Values estimated by a neural network for real and hypothetical materials (not calculations):

[ML-r2SCAN+rVV10] LaBi3O6 in Pnna: estimated band gap = 2.66 eV
[ML-r2SCAN+U] W(PO4)Cl in C2/c, at 300 K: isotopically pure lattice thermal conductivity = 2.96 W/(m K)
[ML-r²SCAN] Al2O3 with a WSi3 metal gate (remark: a learned potential made the glass): unrelaxed work of separation = 1.31 J/m²
[ML-r²SCAN] WNb5Ca4CsO20 in P-1, no. 2: hole mass = 7.0 m_e